Estimates, from a fitted model

Columns: ML-estimated formation energy [eV/at.]; ML-estimated fusion temperature [K]; ML-estimated modulus of compression [GPa]
YPd: -0.9 1695 92
Zr3PrCl15: -2.2 712 16.1
AgCr2: 0.19 1501 126
AuCl4Cs: -1.1 558 12.1
Ta2Sb: -0.19 2059 129
MgAlF5: -3.9 1260 90
NiCl2O8 (#14): -0.33 588 30.7
Cu4Ni2Mo3O14: -1.5 1276 75
Ti2Gd2S7 (#227): -1.9 1569 85
Rb5Mg2H9: -0.31 738 13.7
Lu4C3: -0.61 2297 110
NbMo5: -0.07 2587 244
HfEr: -0.08 1945 66
Li0.06Zr0.94C0.94: -1.0 3426 212
AsI5: -0.06 385 9.0
ZrCa2O4: -3.6 2522 127